# Output of a DFT surrogate for possibly hypothetical materials (not first-principles results)

ML-r2SCAN run on Ba₃Al₃Zn₂At₃O₂₀ in No. 2 finished: electron effective mass m* = 0.8 mₑ
ML-r2SCAN run on HfNbMn₄ in No. 164, (011̄1) surface finished: vacuum work function = 3.9 eV